1. Ag$_3$Zr$_3$Y$_7$Te$_4$S$_{14}$ (space group #11): ML-r2SCAN high-frequency dielectric constant 7.94
2. Mn2Be3Se5 (space group C2): ML-r2SCAN r2SCAN electronic dielectric constant 5.92
3. Sr$_2$BAsO$_6$ (space group #87): ML-r2SCAN high-frequency dielectric constant 3.57
4. Y$_3$Sc$_2$Al$_3$O$_{12}$ garnet: ML-HSE06 high-frequency dielectric constant 3.48
5. Ba$_2$TeF$_2$ (space group #139): ML-HSE06 high-frequency dielectric constant 4.11
6. Rb2AlTiO3N (space group R3): ML-r2SCAN r2SCAN electronic dielectric constant 3.31
7. Re$_4$Rb$_3$K$_2$Cs$_3$N$_{12}$ (space group #8): ML-r2SCAN high-frequency dielectric constant 3.87
8. Tc$_2$KCs$_3$N$_6$ (space group #7): ML-r2SCAN r2SCAN electronic dielectric constant 4.49
9. Ra$_2$SiO$_4$ (space group #139): ML-r²SCAN0 high-frequency dielectric constant 3.62
10. FeBa$_2$SbSe$_5$ (space group #62): ML-r²SCAN and r²SCAN+rVV10 high-frequency dielectric constant 7.57
11. CsSbP$_2$O$_8$ (space group #148): ML-HSE06 high-frequency dielectric constant 2.57
12. iron oxyfluoride (FeOF) (space group #26): ML-r²SCAN and HSE06 high-frequency dielectric constant 4.02
13. ZnNdAsO (space group #166): ML-r2SCAN high-frequency dielectric constant 8.7
14. BaAg(SeO3)2 (space group C2/c): ML-r2SCAN r2SCAN electronic dielectric constant 4.05
15. zinc selenite (ZnSeO$_3$) (space group #62): ML-r²SCAN+U and HSE06 high-frequency dielectric constant 3.95
16. ordered GeTe$_{0.75}$Se$_{0.25}$ (space group #13): ML-r2SCAN r2SCAN electronic dielectric constant 31.7
17. TlSO4·H2O (space group P-1): ML-r²SCAN and HSE06 high-frequency dielectric constant 2.93
18. V2Te3O11 (space group P21/c): ML-r²SCANh high-frequency dielectric constant 4.62
19. SrLi$_2$O$_2$ (space group #164): ML-r2SCAN high-frequency dielectric constant 3.15
20. Cu$_7$Ba$_5$K$_7$O$_{12}$ (space group #12): ML-r²SCAN+rVV10 and HSE06 high-frequency dielectric constant 3.46
21. Cu$_2$FeV$_2$BaO$_9$ (space group #4): ML-r²SCAN and HSE06 high-frequency dielectric constant 4.39
22. GeKF$_4$ (space group #140): ML-HSE06 high-frequency dielectric constant 2.10
23. Cu$_2$Ba$_2$TeSF$_2$ (space group #99): ML-HSE06 high-frequency dielectric constant 5.15
24. Be$_{25}$MgTe$_{26}$ (space group #143): ML-r2SCAN r2SCAN electronic dielectric constant 6.74
25. Mo$_2$BaTeO$_9$ (space group #55): ML-r2SCAN high-frequency dielectric constant 4.33
26. IrAlFe$_2$O$_6$ (space group #58): ML-r2SCAN high-frequency dielectric constant 7.71
27. SnCu$_2$MgTe$_2$S$_2$ (space group #121): ML-r2SCAN high-frequency dielectric constant 10.0
28. HfMnS$_3$ (space group #148): ML-r²SCAN and HSE06 high-frequency dielectric constant 7.42
29. Sr$_2$SiSe$_4$ (space group #62): ML-r2SCAN r2SCAN electronic dielectric constant 4.46
30. MgSn2O3 (space group Pnma): ML-r2SCAN high-frequency dielectric constant 6.63
31. GaNi$_2$Hf$_2$As (space group #122): ML-HSEsol high-frequency dielectric constant 18.0
32. HfNi(OH)4·H2O (space group P-1): ML-HSE06 high-frequency dielectric constant 3.00